Estimates, from a fitted model

# ML-estimated Debye temperature θ_D [K]
Co3FeTe2As2O15 | 388
Au0.5Pd0.5Te2 | 185
CoNi0.15Pd7.85 | 293
Cu2ZrBa2S5 | 279
PtSrP | 259
TbPtO | 274
KEu2Mg2SbP2 | 253
Ga2NiEu | 258
CuRh2Se3.5Te0.5 | 194
Ag0.95Tl0.05H | 213
TiC0.7Ge0.3 | 745
Zn3Bi2 | 158
InNiSr | 225
SbTeFe (space group P21/c) | 356
FeSe2Te2 | 209
Zr2Al0.5Sb0.5C | 472